| crystal | space group | theory | result |
|---|---|---|---|
| TlI<sub>3</sub> | Pnnm, No. 58 | ML-r2SCAN | optical dielectric constant calculated with r2SCAN 6.52 |
| AgZnAlO3 | R3m | ML-HSE06 | ε<sub>∞</sub> 4.25 |
| RbCrSnS4 | P-3 | ML-r2SCAN | optical dielectric constant calculated with r2SCAN 5.72 |
| K<sub>4</sub>Zn<sub>3</sub>H<sub>10</sub> | P4<sub>1</sub>2<sub>1</sub>2, No. 92 | ML-r2SCAN | ε<sub>∞</sub> 2.98 |
| BaGeNiS<sub>4</sub> | P2<sub>1</sub>/m, No. 11 | ML-HSE06 | ε<sub>∞</sub> 5.34 |
| C<sub>4</sub>H<sub>8</sub>Cl<sub>2</sub>CrO<sub>2</sub> | C2/c, No. 15 | ML-HSE06 | ε<sub>∞</sub> 2.62 |
| Sr2Ta2O7 | I41md | ML-HSE06 | ε<sub>∞</sub> 4.01 |
| Ba<sub>2</sub>Y<sub>2</sub>S<sub>5</sub> | R3, No. 146 | ML-r2SCAN | optical dielectric constant calculated with r2SCAN 5.28 |
| Sb<sub>2</sub>SiTe<sub>4</sub> | R-3m, No. 166 | ML-r2SCAN and r2SCAN+rVV10 | ε<sub>∞</sub> 31.7 |
| AgC<sub>6</sub>F<sub>5</sub> | Cmcm, No. 63 | ML-r2SCAN and HSE06 | ε<sub>∞</sub> 2.82 |
| Cs<sub>2</sub>Tl<sub>3</sub>SeBr<sub>11</sub>Cl<sub>4</sub> | P-1, No. 2 | ML-r2SCAN and r2SCAN+rVV10 | ε<sub>∞</sub> 4.23 |
| Sr<sub>15</sub>Si<sub>13</sub>Sn<sub>3</sub>As<sub>2</sub> | R3, No. 146 | ML-r2SCAN and r2SCAN+rVV10 | ε<sub>∞</sub> 11.4 |